A fitted model's guesses for known or invented materials:

Task: estimate the ML-r2SCAN result for Sn4Cu in I4/m, no. 87.
Answer: spectral extent of optical hyperbolicity 0.000 eV

Task: estimate the ML-r2SCAN result for Y4Mg12Sc5Zn3Co2 in P-62m.
Answer: spectral extent of optical hyperbolicity 0.000 eV